Estimated by a model fitted to DFT

ML-r²SCAN+rVV10 gives Pm-3m PdCu3(100) on C2/m As2Te3(001) (remark: this method failed a lab check: work of separation) a work per unit area to separate the interface into two free surfaces of 1.66 J/m^2. ML-r²SCAN+rVV10 gives NaLuS2 (10-14) covered by In (110) (remark: this method failed a lab check: work of separation) a work per unit area to separate the interface into two free surfaces of 0.46 J/m^2. ML-r²SCAN+rVV10 gives La2O2S (0001) covered by Rh2P (111) (remark: this method failed a lab check: work of separation) a work per unit area to separate the interface into two free surfaces of 1.56 J/m^2. ML-r²SCAN+rVV10 predicts that LiPb (11-20) covered by ZrGe (001) has a work per unit area to separate the interface into two free surfaces of 1.21 J/m^2. ML-r²SCAN+rVV10 gives VIr3 (100) covered by TiN (100) a work per unit area to separate the interface into two free surfaces of 3.32 J/m^2. ML-r²SCAN+rVV10 predicts that tetragonal GeO2 (110) covered by CuInS2 (101) has a work per unit area to separate the interface into two free surfaces of 1 J/m^2. ML-r²SCAN+rVV10 predicts that Au (100) covered by ThN (100) has a work per unit area to separate the interface into two free surfaces of 2.64 J/m^2. ML-r²SCAN+rVV10 predicts that Ga2Se3 (010) covered by TlInSe2 (110) has a work per unit area to separate the interface into two free surfaces of 0.89 J/m^2.